Surrogate-model predictions

When face-centered cubic Au(110)/trigonal SiO2(10-11) is calculated with estimated r²SCAN+rVV10 (remark: this method failed a lab check: work of separation), the ideal work of separation (W_sep) is 1.46 J/m².